Machine-learning estimates, not calculations

the orthorhombic ZnSiN2(100)/cubic MgS(100) interface was studied in ML-r²SCAN+rVV10, where its work of separation equals 1 J/m².

Within ML-r²SCAN+rVV10, the cubic PdGa(110)/cubic AlP(110) interface (remark: this method failed a lab check: work of separation) is found to have a work of separation of 1.6 J/m².

P-4m2 AlInAs2(112) [zincblende (110)] on P63/mmc MoSe2(0001) was studied in ML-r²SCAN+rVV10, where its work of separation equals 0.3 J/m².

the cubic LuIr2(111)/hexagonal Pt2Si3(0001) interface was studied in ML-r²SCAN+rVV10, where its work of separation equals 3.9 J/m².